# Values estimated by a neural network for materials that may not exist

ML-r2SCAN+rVV10 run on bilayer PdAsS (remark: this method failed a lab check) finished: work of adhesion = 0.458 J m-2